Properties predicted by machine learning for possibly hypothetical materials:

ML-r2SCAN+rVV10 run on orthorhombic Bi₃GeSe₆ (space group Cmc2₁), neutral missing Se atom, selenium chemical potential at its upper limit finished: defect formation energy = 0.6 eV
ML-r²SCAN run on bct indium, dilute-limit Si incorporation finished: heat of solution from its element = 1.2 eV
ML-r2SCAN+rVV10 run on orthorhombic cesium potassium sulfide (CsKS) (space group Pnma), neutral missing K atom, potassium chemical potential at its upper limit finished: defect formation energy = 2.8 eV
ML-r2SCAN+rVV10 run on tetragonal Rb₂TaSBr₅ (space group I4mm) finished: hole mass = 1.5 m_e
ML-r2SCAN+rVV10 run on Rb2CuCl4 (space group P4/mmm) finished: predicted band gap = 1.0 eV
ML-r2SCAN with HSE06's shift run on amorphous HfO₂-Y₂O₃-Al₂O₃ (26.4 mol% Y₂O₃ and 16.4 mol% Al₂O₃, balance HfO₂) (remark: a learned potential made the glass; this method failed a lab check) finished: predicted Tauc gap = 5.6 eV
ML-r²SCAN run on body-centered cubic molybdenum, dilute-limit Ge incorporation finished: heat of solution from its element = 0.0 eV
ML-r2SCAN+rVV10 run on tetragonal SrAu₂O₄ (100) deposited on scheelite CaWO₄ (001) (remark: this method failed a lab check) finished: work of separation = 1.2 J/m²
ML-r²SCAN run on monoclinic gallium ruthenium oxide (GaRuO₄) (space group P2₁/c), (111̄)-oriented surface finished: ionization energy = 6.9 eV
ML-r2SCAN+rVV10 run on amorphous Si₀.₇₇Ba₀.₁₅Zr₀.₀₆Hf₀.₀₂O₁.₈₅ (remark: a learned potential made the glass) finished: Young's modulus = 60 GPa
ML-r2SCAN+U run on triclinic CeGa₂O₄Cl (space group P1̄) (remark: without LO-TO splitting) finished: top optical phonon = 734 cm-1
ML-r²SCAN run on tetragonal Ir-Ga-Al compound Ir₄Ga₃Al (space group P4/mmm) finished: plasma frequency = 4.7 eV
ML-HSE06 + spin-orbit coupling run on Si₁₋ₓGeₓ (x = 0.9375)/GaP₁₋ₓSbₓ (x = 0.375) interface grown on Si(001) (remark: this method failed a lab check) finished: electron barrier from the first layer into the second = 0.1 eV
ML-r2SCAN+rVV10 run on monoclinic Y-Pd-Ir compound Y₃Pd₄Ir₇ (space group C2/m), (201̄)-oriented surface finished: work function = 4.1 eV
ML-r2SCAN+rVV10 run on amorphous Ca₀.₇₉Hf₀.₂₁O₁.₂₁ (remark: a learned potential made the glass) finished: Young's modulus = 81 GPa
ML-r2SCAN+rVV10 run on monoclinic In₃SeF₇ (space group Cm) finished: energy of formation = -2.4 eV/atom